{"formula": "Cu2SnF8", "sg": "C2/m", "xc": "ML-r2SCAN+rVV10 shifted to the HSE06 gap", "long-wavelength birefringence": 0.077}
{"formula": "TlNpF5", "sg": "Immm", "xc": "ML-r2SCAN", "maximum local spin magnetic moment μ_spin within a sphere [Bohr magnetons]": 2.50}
{"formula": "InMn8S16", "sg": "P-3m1", "xc": "ML-r2SCAN+rVV10", "phonon free energy at 200 K [meV per atom]": 26.8}
{"formula": "ZrTi3Mn6Si3C9", "sg": "P1", "xc": "ML-r2SCAN", "phonon free energy at 200 K [meV per atom]": 67.1}
{"formula": "NiPbSn3", "sg": "C2/m", "xc": "ML-r2SCAN", "hyperbolic window width [eV]": 0.000}
{"formula": "FeB(001) (Pnma)/SrGa4O7(001) (C2/c) interface", "xc": "ML-r2SCAN+rVV10 with HSE06 band edges", "remark": "this method failed a lab check", "hole injection barrier [eV]": 3.20}
{"formula": "Mg4Zn8InSn6O28", "sg": "Im-3m", "xc": "ML-r2SCAN", "R at λ = 650 nm [%]": 6.6}
{"formula": "YSnBO5", "sg": "P63", "xc": "ML-r2SCAN", "ε_ionic": 8.5}
{"formula": "La5CeSe5", "sg": "C2/m", "xc": "ML-r2SCAN+rVV10", "maximum plasma frequency [eV]": 3.28}
{"formula": "Sr3ZnSi2O8", "sg": "C2/c", "case": "at 300 K", "xc": "ML-r2SCAN", "median lifetime of heat-carrying phonons [ps]": 2.18}
{"formula": "SrAgAuGa2", "sg": "Imm2", "xc": "ML-r2SCAN", "D(E_F) [per eV per atom]": 0.381}
{"formula": "La2CrO2S2", "sg": "P-1", "xc": "ML-r2SCAN", "Debye temperature θ_D from the average phonon frequency [K]": 447}